Estimated by a model fitted to DFT

Calculations on Se substituting for O with Ta on the Zr sublattice as its nearest neighbour in monoclinic ZrO2 with estimated HSE06 yield a binding energy of the +1 complex of 0.15 eV.